1. Lu₅Al₅Zn₄Cu₆Se₂₀ (space group I4̄, No. 82): ML-r2SCAN cV(298 K) 0.291 J/g·K
2. CoAsS (space group P2₁/c, No. 14): ML-r2SCAN normal-incidence reflectivity from ε∞ 0.397